Estimated by a model fitted to DFT

ML-estimated HSE06 predicts that a vacancy adjacent to a Fe interstitial in Ge (remark: shallow levels aren't counted) has a transition level above valence band (-1/-2) of 0.51 eV.
ML-HSE06 predicts that Ca on Mg's site next to Ca on Mg's site in MgO (Fm-3m) has a binding energy (positive if they attract) (Ca_Mg(0) + Ca_Mg(+1) → Ca_Mg–Ca_Mg(+1)) of 0.04 eV.
ML-estimated HSE06 gives a P atom occupying a Si lattice site adjacent to a Cr interstitial in zinc-blende SiGe (alloy in an ordered configuration) (remark: shallow levels aren't counted) a transition level above valence band (+2/+1) of 0.36 eV.
estimated r²SCAN gives Si_i diffusion in CdTe (q = +4) a migration barrier of 1.34 eV.